Estimated by a model fitted to DFT

Calculations on the C-K pair (C_N–K_Ga) in GaN with ML-predicted HSE yield an E_bind for Fermi energy at the valence band edge (isolated defects minus complex) of 4.15 eV. Calculations on the C-W pair (C_Hf–W_Hf) in m-HfO₂ with ML-estimated HSE yield an E_bind for C_Hf• + W_Hf•• ⇌ (C_Hf–W_Hf)••• (isolated defects minus complex) of 0.53 eV. Calculations on In on Al's site next to Mg on Al's site in alpha-Al2O3 (space group R-3c) with estimated HSE yield an E_bind for In_Al• + Mg_Al• ⇌ (In_Al–Mg_Al)•• (isolated defects minus complex) of 0.02 eV. With ML-estimated HSE, we obtain for Mg on Si's site next to interstitial vanadium (V, which isn't a vacancy) in 4H-SiC (space group P63mc) an E_bind for Mg_Si′′ + vanadiumᵢ•• ⇌ (Mg_Si–vanadiumᵢ)× (isolated defects minus complex) of 2.84 eV. Calculations on interstitial Fe next to interstitial Si in diamond cubic Si (space group Fd-3m) with ML-predicted HSE yield an E_bind for Fermi energy at the valence band edge (isolated defects minus complex) of 0.1 eV.